## SrHfS3 in C2/m, Hf vacancy, in the growth that favours it most
ML-r2SCAN+rVV10 with HSE06 band edges results
remark: further charges may be stable
formation energy ΔEf with the Fermi level at the center of the bandgap: 2.3 eV

## TiCaO3 in Pnma, substitutional niobium impurity at the titanium site
an ML model of the study of a defect (r2SCAN, against HSE06's band edges) results
remark: further charges may be stable
defect formation energy for a midgap Fermi level, minimized over the allowed atomic chemical potentials: -1.1 eV